| Formula | Space group | Functional | Interband ε2 (1.25 eV) |
|---|---|---|---|
| Ca4Mg24In15Ga2Sn3 | I-4 | ML-r2SCAN | 53.2 |
| YV<sub>2</sub>O<sub>4</sub> | I4<sub>1</sub>/amd, #141 | ML-r2SCAN+U | 0.247 |
| ScIrPtIn | I-4m2, #119 | ML-r2SCAN | 21.0 |
| Ta<sub>2</sub>CoSi<sub>2</sub> | C2/m, #12 | ML-r2SCAN | 30.6 |
| Ni<sub>3</sub>ZnGe<sub>2</sub> | P6/mmm, #191 | ML-r2SCAN | 25.5 |
| Nb4WSn | P2/m | ML-r2SCAN | 42.1 |
| La<sub>4</sub>Ga<sub>3</sub>Cu<sub>2</sub>Au<sub>4</sub> | P6<sub>3</sub>/mmc, #194 | ML-r2SCAN | 30.8 |
| TiTe2 | C2/m | ML-r2SCAN+rVV10 | 17.5 |
| LiAg<sub>3</sub> | P6<sub>3</sub>/mmc, #194 | ML-r2SCAN | 12.1 |
| SrAl<sub>4</sub>Sn<sub>12</sub> | Im-3, #204 | ML-r2SCAN | 56.9 |
| Ca<sub>2</sub>AuTi<sub>4</sub>Si<sub>3</sub> | P-4m2, #115 | ML-r2SCAN | 23.6 |
| HfZr2Sn3Pt6Au12 | R3m | ML-r2SCAN | 32.0 |
| ordered Sr<sub>0.5</sub>Ca<sub>1.5</sub>IrPd<sub>3</sub> | Ibam, #72 | ML-r2SCAN | 29.8 |
| La<sub>2</sub>Cu<sub>7</sub>Ni | P-4m2, #115 | ML-r2SCAN | 30.2 |
| SrScPd4In2 | P-6m2 | ML-r2SCAN | 11.2 |
| LiCr5S8 | F-43m | ML-r2SCAN | 3.11 |
| MgZnSn | P63mc | ML-r2SCAN | 14.3 |
| Y<sub>3</sub>Pt<sub>8</sub>Mn | R3m, #160 | ML-r2SCAN | 28.5 |
| Nb<sub>2</sub>NiS<sub>6</sub> | C2/m, #12 | ML-r2SCAN+rVV10 | 5.22 |
| ThRhSi | P2<sub>1</sub>3, #198 | ML-r2SCAN | 29.5 |
| TiIr2Au | Pmmn | ML-r2SCAN | 34.2 |
| ZrMnAs<sub>2</sub> | P4/nmm, #129 | ML-r2SCAN | 30.2 |
| Sc4Pt2Au | R-3m | ML-r2SCAN | 25.2 |
| BaZnNa2 | I4/mmm | ML-r2SCAN+rVV10 | 17.9 |